According to ML-r2SCAN+rVV10, monoclinic BiTe2Se (No. 11) has a shear modulus of elasticity of 11.4 GPa.

According to ML-r2SCAN, triclinic LuSiBSbRhO9 (No. 1) has a shear modulus of elasticity of 98 GPa.